{"compound": "Be (0001)/B-terminated AlB2 (0001)", "method": "ML-r2SCAN+rVV10", "remark": "this method failed a lab check", "W_sep [J m-2]": 2.8}
{"compound": "CuAu (101)/TiO2-terminated SrTiO3 (001)", "method": "ML-r2SCAN+rVV10", "remark": "this method failed a lab check", "W_sep [J m-2]": 1.0}
{"compound": "Ba (110)/TiN (110)", "method": "ML-r2SCAN+rVV10", "remark": "this method failed a lab check", "W_sep [J m-2]": 2.1}
{"compound": "Ir (111)/AlN (11−20)", "method": "ML-r2SCAN+rVV10", "remark": "this method failed a lab check", "W_sep [J m-2]": 2.4}
{"compound": "TiAl (101)/TaSi2 (11−21)", "method": "ML-r2SCAN+rVV10", "remark": "this method failed a lab check", "W_sep [J m-2]": 3.6}
{"compound": "Bi (0001)/CaO (001)", "method": "ML-r2SCAN+rVV10", "remark": "this method failed a lab check", "W_sep [J m-2]": 0.3}
{"compound": "Mg (0001)/Ti-terminated Ti2SnC (0001)", "method": "ML-r2SCAN+rVV10", "remark": "this method failed a lab check", "W_sep [J m-2]": 2.7}
{"compound": "Ni (001)/β-gallia-type Ga2O3 (010)", "method": "ML-r2SCAN+rVV10", "remark": "this method failed a lab check", "W_sep [J m-2]": 2.5}
{"compound": "Hf (0001)/CaF2 (111)", "method": "ML-r2SCAN+rVV10", "remark": "this method failed a lab check", "W_sep [J m-2]": 0.7}
{"compound": "Cr (110)/Ta3N5 (110)", "method": "ML-r2SCAN+rVV10", "remark": "this method failed a lab check", "W_sep [J m-2]": 2.5}
{"compound": "Ir (001)/ZnTiO3 (0001)", "method": "ML-r2SCAN+rVV10", "remark": "this method failed a lab check", "W_sep [J m-2]": 1.3}
{"compound": "Ta (110)/Si-terminated La2SiO5 (010)", "method": "ML-r2SCAN+rVV10", "remark": "this method failed a lab check", "W_sep [J m-2]": 1.4}
{"compound": "Sn (100)/Pt-terminated PtCoO2 (0001)", "method": "ML-r2SCAN+rVV10", "remark": "this method failed a lab check", "W_sep [J m-2]": 4.1}
{"compound": "Al3Sc (111)/Mo2C (110)", "method": "ML-r2SCAN+rVV10", "remark": "this method failed a lab check", "W_sep [J m-2]": 3.6}
{"compound": "Mg (0001)/rock salt-type TaN (001)", "method": "ML-r2SCAN+rVV10", "remark": "this method failed a lab check", "W_sep [J m-2]": 1.6}
{"compound": "Ag(111) on OsO2(101) (rutile structure)", "method": "ML-r2SCAN+rVV10", "remark": "this method failed a lab check", "W_sep [J m-2]": 1.3}
{"compound": "NiAl (110)/MoN (0001)", "method": "ML-r2SCAN+rVV10", "remark": "this method failed a lab check", "W_sep [J m-2]": 3.0}
{"compound": "Pd(001) on WO3(001) (monoclinic tungsten trioxide structure)", "method": "ML-r2SCAN+rVV10", "remark": "this method failed a lab check", "W_sep [J m-2]": 0.8}
{"compound": "CoAl (110)/ZnO (11−20)", "method": "ML-r2SCAN+rVV10", "remark": "this method failed a lab check", "W_sep [J m-2]": 1.8}
{"compound": "Ag (001)/Ti-terminated Ti3SiC2 (0001)", "method": "ML-r2SCAN+rVV10", "remark": "this method failed a lab check", "W_sep [J m-2]": 3.2}
{"compound": "Mo (110)/Ta-terminated ε-TaN-type TaN (0001)", "method": "ML-r2SCAN+rVV10", "remark": "this method failed a lab check", "W_sep [J m-2]": 6.1}
{"compound": "Ce (111)/Ga-terminated Ti2GaC (0001)", "method": "ML-r2SCAN+rVV10", "remark": "this method failed a lab check", "W_sep [J m-2]": 2.9}
{"compound": "Au (001)/Al-terminated V2AlC (0001)", "method": "ML-r2SCAN+rVV10", "remark": "this method failed a lab check", "W_sep [J m-2]": 3.3}
{"compound": "CoAl (110)/α-cristobalite-type SiO2 (111)", "method": "ML-r2SCAN+rVV10", "remark": "this method failed a lab check", "W_sep [J m-2]": 0.7}
{"compound": "Cr (110)/MgCO3 (10−14)", "method": "ML-r2SCAN+rVV10", "remark": "this method failed a lab check", "W_sep [J m-2]": 0.8}
{"compound": "In (101)/KCl (001)", "method": "ML-r2SCAN+rVV10", "remark": "this method failed a lab check", "W_sep [J m-2]": 0.3}
{"compound": "Os (0001)/YVO4 (110)", "method": "ML-r2SCAN+rVV10", "remark": "this method failed a lab check", "W_sep [J m-2]": 1.1}
{"compound": "Ag (001)/Y-terminated YB2 (0001)", "method": "ML-r2SCAN+rVV10", "remark": "this method failed a lab check", "W_sep [J m-2]": 2.5}
{"compound": "Pt(111) on Ta2C(0001) (anti-CdI2 structure)", "method": "ML-r2SCAN+rVV10", "remark": "this method failed a lab check", "W_sep [J m-2]": 6.1}
{"compound": "Cu3Au (111)/HfN (001)", "method": "ML-r2SCAN+rVV10", "remark": "this method failed a lab check", "W_sep [J m-2]": 2.7}
{"compound": "TiN(001) on MoB2(01−12) (rhombohedral MoB2 structure)", "method": "ML-r2SCAN+rVV10", "remark": "this method failed a lab check", "W_sep [J m-2]": 2.3}
{"compound": "Ba (110)/ε-TaN-type TaN (10−11)", "method": "ML-r2SCAN+rVV10", "remark": "this method failed a lab check", "W_sep [J m-2]": 1.9}